Within ML-r²SCAN+rVV10 with HSE06 band edges, the ML α-In2Se3 (tetrahedral In down)/TiN(100) interface (remark: this method failed a lab check) is found to have a φ_Bn of -0.11 eV.
the ML InSe/Fe(100) interface was studied in ML-r²SCAN+rVV10 with HSE06 band edges (remark: this method failed a lab check), where its φ_Bn equals 0.86 eV.
Within ML-r²SCAN+rVV10 with HSE06 band edges, the ML PtS2/AuIn2(111) interface (remark: this method failed a lab check) is found to have a φ_Bn of 0.81 eV.
the ML SnS/Zn(10-10) interface was studied in ML-r²SCAN+rVV10 with HSE06 band edges (remark: this method failed a lab check), where its φ_Bn equals 0.94 eV.
Within ML-r²SCAN+rVV10 with HSE06 band edges, monolayer MoSSe (S side down) on Y(10-10) (remark: this method failed a lab check) is found to have a φ_Bn of 0.73 eV.
monolayer h-BN on AuIn2(111) was studied in ML-r²SCAN+rVV10 with HSE06 band edges (remark: this method failed a lab check), where its φ_Bn equals 2.69 eV.
Within ML-r²SCAN+rVV10 with HSE06 band edges, the ML HfSe2/Ta(110) interface (remark: this method failed a lab check) is found to have a φ_Bn of 0.30 eV.
Within ML-r²SCAN+rVV10 with HSE06 band edges, the ML MoSSe (Se side down)/Sc(10-10) interface (remark: this method failed a lab check) is found to have a φ_Bn of 0.88 eV.
the ML TiS3/Cu(110) interface was studied in ML-r²SCAN+rVV10 with HSE06 band edges (remark: this method failed a lab check), where its φ_Bn equals 0.20 eV.
monolayer SnS on TaN(100) was studied in ML-r²SCAN+rVV10 with HSE06 band edges (remark: this method failed a lab check), where its φ_Bn equals 0.72 eV.
the ML ZrSe2/Ir(100) interface was studied in ML-r²SCAN+rVV10 with HSE06 band edges (remark: this method failed a lab check), where its φ_Bn equals 0.50 eV.
the ML arsenene/NbN(100) interface was studied in ML-r²SCAN+rVV10 with HSE06 band edges (remark: this method failed a lab check), where its φ_Bn equals 0.34 eV.